Cd2SeTe(110)–Hf2Au interface by ML-r²SCAN with HSE06 band edges (remark: this method failed a lab check) => electron barrier -0.33 eV
Pd5B2 on H-terminated diamond(110) by ML-r²SCAN with HSE06 band edges (remark: this method failed a lab check) => electron barrier 4.85 eV
4H-SiC(000-1)–cobalt monosilicide interface by ML-r²SCAN with HSE06 band edges (remark: this method failed a lab check) => electron barrier 1.31 eV
gallium phosphide (001)–diplatinum silicide interface by ML-r²SCAN with HSE06 band edges (remark: this method failed a lab check) => electron barrier 1.33 eV